{"formula": "Br7In3O", "sg": "Cm", "xc": "ML-DFT-HSE06", "high-frequency relative permittivity": 3.89}